Machine-learning estimates, not calculations

We ran estimated HSE on the Co_i–B_Ga complex in wurtzite gallium nitride and found that its binding energy (positive if they attract) (between neutral defects) is 0.78 eV. We ran ML-predicted HSE on W on Mo's site next to Zn on Mo's site in 2H-MoS2 (P63/mmc) (remark: shallow levels aren't counted) and found that its transition level above valence band (0/-1) is 0.25 eV. We ran ML-estimated HSE on the Sc_In–Ga_In complex in bixbyite indium oxide (remark: shallow levels aren't counted) and found that its transition level above valence band (+1/0) is 0.52 eV. When interstitial Sn (Sn_i) diffusion in cadmium telluride (F-43m) (zinc-blende, charge state +2) is calculated with ML-r²SCAN, the migration barrier is 0.85 eV. We ran estimated HSE on the N_i–Sn_Hf complex in monoclinic hafnium oxide (P21/c) (remark: shallow levels aren't counted) and found that its transition level above valence band (-1/-3) is 3.67 eV. When the Se_O–Li_Zn complex in IGZO (P2/m) (alloy in an ordered configuration) is calculated with estimated HSE (remark: shallow levels aren't counted), the transition level above valence band (+1/0) is 1.38 eV. We ran ML-predicted HSE on diffusion of the Ga_Si-v_Si complex in silicon (Fd-3m) (diamond-cubic, charge state -2) and found that its migration barrier is 1.31 eV. When the Sb_Si–P_C complex in 4H-silicon carbide (P63mc) is calculated with ML-predicted HSE (remark: shallow levels aren't counted), the transition level above valence band (+2/0) is 2.68 eV. We ran ML-HSE on the La_Zr–Ba_Zr complex in monoclinic zirconia and found that its binding energy (positive if they attract) (Fermi level at mid-gap) is -0.09 eV. When the Co_i–Nb_Sn complex in rutile tin dioxide (P42/mnm) is calculated with surrogate HSE, the binding energy (positive if they attract) (between neutral defects) is -0.27 eV. We ran estimated HSE on Cl on O's site next to W on Al's site in α-Al2O3 (R-3c) (remark: shallow levels aren't counted) and found that its transition level above valence band (-1/-2) is 7.31 eV. We ran ML-estimated r²SCAN on interstitial Fe (Fe_i) diffusion in zinc oxide (P63mc) (wurtzite, charge state 0) and found that its migration barrier is 0.64 eV. We ran surrogate HSE on the Ga_i–Mg_Ga complex in β-gallium oxide and found that its binding energy (positive if they attract) (between neutral defects) is 4.17 eV. When the Fe_i–C_Ge complex in diamond-cubic germanium is calculated with ML-HSE, the binding energy (positive if they attract) (Fermi level at mid-gap) is 0.1 eV. We ran ML-predicted HSE on Br on As's site next to C on As's site in CuAu-I ordered InGaAs2 (P-4m2) (an ordered alloy) and found that its binding energy (positive if they attract) (Fermi level at the valence band's top) is 0.58 eV. When the Ti_Y–La_Y complex in cubic yttrium oxide (Ia-3) is calculated with ML-HSE (remark: shallow levels aren't counted), the transition level below conduction band (+2/+1) is 5.36 eV.